Output of a DFT surrogate for materials that may not exist:

We ran ML-DFT (r2SCAN) on La5Nd3O12 [I212121] and found that its maximum shear piezoelectric charge constant is 0.9 pC/N.

When YTa3(AsO4)6 [R3] is calculated with ML-r²SCAN+U and HSE06, the maximum shear piezoelectric charge constant is 5 pC/N.

We ran ML-r²SCAN and HSE06 on Sc4ZnNiS9 [P1] and found that its maximum shear piezoelectric charge constant is 14 pC/N.

When BaAl2CdSe6 [Pmc21] is calculated with ML-r²SCAN+rVV10 and r²SCAN, the maximum shear piezoelectric charge constant is 21 pC/N.

We ran ML-r²SCAN+rVV10 and r²SCAN on AgIn3Sb2Te2 [P-4m2] and found that its maximum shear piezoelectric charge constant is 2.4 pC/N.

When Ag3TaTe4 [P-43m] is calculated with ML-r²SCAN+rVV10 and r²SCAN, the maximum shear piezoelectric charge constant is 11 pC/N.

We ran ML-DFT (r2SCAN) on P4SnS8 [F-43m] and found that its maximum shear piezoelectric charge constant is 21 pC/N.

We ran ML-r²SCAN+rVV10 and r²SCAN on Cu2CrO4 [I-42m] and found that its maximum shear piezoelectric charge constant is 12 pC/N.

We ran ML-r²SCAN+rVV10 and r²SCAN on In3ScSb4 [P-43m] and found that its maximum shear piezoelectric charge constant is 3 pC/N.

We ran ML-DFT (r2SCAN) on MgAlF5 [P21] and found that its maximum shear piezoelectric charge constant is 5 pC/N.

When CaGd2PbO6 [R3] is calculated with ML-DFT (r2SCAN), the maximum shear piezoelectric charge constant is 6 pC/N.

When Ge3S5 [C2221] is calculated with ML-r²SCAN+rVV10 and r²SCAN, the maximum shear piezoelectric charge constant is 5 pC/N.

We ran ML-r²SCAN+rVV10 and r²SCAN on Zn2In2S5 [R3m] and found that its maximum shear piezoelectric charge constant is 11 pC/N.

When tungsten dinitride [Cm] is calculated with ML-DFT (r2SCAN), the maximum shear piezoelectric charge constant is 10 pC/N.

When Ca2Nb2CdFe2Sb4 [R3] is calculated with ML-r²SCAN+rVV10 and r²SCAN, the maximum shear piezoelectric charge constant is 24 pC/N.

When CaBi2SiO6 [P212121] is calculated with ML-DFT (r2SCAN), the maximum shear piezoelectric charge constant is 22 pC/N.